crystal & theory & remark & work of adhesion [J/m2] \\
\hline
2L-LaBr$_{2}$ & ML-r2SCAN+rVV10 & this method failed a lab check & 0.201 \\
2L-LiOH & ML-r2SCAN+rVV10 & this method failed a lab check & 0.307 \\
2L-SnSSe & ML-r2SCAN+rVV10 & this method failed a lab check & 0.252 \\
2L-MgMoSeO$_{6}$ & ML-r2SCAN+rVV10 & this method failed a lab check & 0.460 \\
2L-AcOCl & ML-r2SCAN+rVV10 & this method failed a lab check & 0.395 \\
2L-Ta$_{2}$S & ML-r2SCAN+rVV10 & this method failed a lab check & 0.622 \\
CdIn$_{2}$Te$_{4}$ homobilayer (parent space group 160) & ML-r2SCAN+rVV10 & this method failed a lab check & 0.267 \\
2L-ScPSe$_{4}$ & ML-r2SCAN+rVV10 & this method failed a lab check & 0.249 \\